# Predictions of a model fitted to DFT for possibly hypothetical materials

Y2Ru2In (space group Cmmm); ML-DFT-r2SCAN; second-order elastic constant C11 147 GPa
SrV3Ni9P7 (space group Cm); ML-DFT-r2SCAN; current spin polarization 5 %
Hf3CoNi2In3 (space group P-62m); ML-DFT-r2SCAN; interband imaginary permittivity ε″ at 3 eV 18.2
Ni5Ag6Au5 (space group I4mm); ML-DFT-r2SCAN; hyperbolic bandwidth 0.000 eV
Ba2YIr3 (space group P2/c); ML-DFT-r2SCAN; interband imaginary permittivity ε″ at 0.5 eV 29.4
ScGaAs2 (space group I-42d), (101) surface; ML-r2SCAN+rVV10; estimated band gap at the surface 0.89 eV
NiSi2Sb (space group P2_1/m); ML-r2SCAN+rVV10; mass density 5.53 g cm⁻³
Mg3Sn9Ir20 (space group R-3); ML-DFT-r2SCAN; largest intraband plasma frequency 2.43 eV